Machine-learning estimates, not calculations

Compound & Space group & Case & Theory & E_b ((Nb_Be-O_i)[−3] formed from Nb_Be[−1] + O_i[−2], energy released on pairing) [eV] \\
\hline
wurtzite BeO & P63mc & Nb on Be's site next to interstitial O & ML-predicted hybrid DFT (HSE06) & 1.43 \\